1. Mo2PbO4 (No. 2): ML-hybrid DFT (HSE06) predicted E_gap 1.01 eV
2. ZnOHI (No. 61): ML-hybrid DFT (HSE06) predicted E_gap 4.01 eV
3. Ca2Bi2O5 (P21/c): ML-hybrid DFT (HSE06) predicted E_gap 3.06 eV
4. C24H18Cu2I2As4O3 (No. 5): ML-hybrid DFT (HSE06) predicted E_gap 2.55 eV
5. LiPO3NH3 (No. 146): ML-hybrid DFT (HSE06) predicted E_gap 7.27 eV
6. SnPS (No. 71): ML-hybrid DFT (HSE06) predicted E_gap 0.04 eV
7. NaGa3N6 (No. 31): ML-hybrid DFT (HSE06) predicted E_gap 3.15 eV
8. NaGe2N3 (No. 36): ML-hybrid DFT (HSE06) predicted E_gap 3.90 eV